Estimates, from a fitted model

# ML-estimated electron work function [eV]; ML-estimated formation enthalpy [eV/atom]; ML-estimated total thermal conductivity [W m⁻¹ K⁻¹]
CaGa6: 4.0 -0.27 21
ClCSN: 5.2 0.22 2.4
NiCuO2: 5.7 -1.05 11
Ta0.03Zr0.97C0.91: 3.9 -1.07 32
K2Cu2Bi2Se5: 4.2 -0.61 0.58
PtYb2: 2.6 -0.89 9
Ce0.3Ge0.7B6.2: 4.4 -0.26 18
Zr2HgS2I2N: 4.8 -1.29 1.4
Mg0.8Ba0.2O1.968: 4.8 -2.10 3.3
PdMgO2: 5.0 -1.82 25
Er0.05Sm0.95 (P63/mmc): 2.8 -0.04 7.1
YbErO3: 3.9 -3.87 3.7
AsSe2: 5.0 -0.11 1.7
Zr1.41P0.59Co (I4/mcm): 3.7 -0.89 7.1